Properties predicted by machine learning for known or invented materials (not calculations)

- InS(010)/RhF3(0001) stack: ML-r2SCAN+rVV10 with HSE06 band edges valence band offset ΔEv (positive if lower in RhF3) 1.36 eV
- monolayer ZrS2 supported on In(001): ML-r2SCAN+rVV10 with HSE06 band edges (remark: this method failed a lab check) n-type Schottky barrier 0.31 eV
- MgZrRhAl (F-43m): ML-r2SCAN+rVV10 (remark: without LO-TO splitting) ω_max(Γ) 340 cm^-1
- Sr4AlSi2Ni6 (R-3m): ML-r²SCAN enthalpy of formation -0.37 eV per atom
- MnZn2Al3 (P4/mmm), (103) slab: ML-r²SCAN work function φ 4.38 eV
- CaFe2O6 (P-31m): ML-r2SCAN+U enthalpy of formation -1.67 eV per atom
- Y2Cu2O2SeS (Cmcm), (110) slab: ML-r²SCAN E_vac − E_VBM 4.07 eV
- NaCl(100)/NbP(001) junction: ML-r2SCAN+rVV10 (remark: this method failed a lab check) ideal work of separation 0.95 J/m^2
- Rh(001)/diamond-type C(111) interface: ML-r2SCAN+rVV10 with HSE06 band edges n-type Schottky barrier 4.04 eV
- Pb7MgGa16Ba16Se16 (C2): ML-HSEsol estimated band-gap energy 0.65 eV
- C20H30MnN16O4S2 (P-1): ML-r2SCAN+rVV10 enthalpy of formation -0.17 eV per atom
- Al5GaAg2Te10 (I-42d), Ag_Ga + Ga_Ag antisite pair, charge: 0: ML-r2SCAN+rVV10 formation energy of a close antisite pair 0.87 eV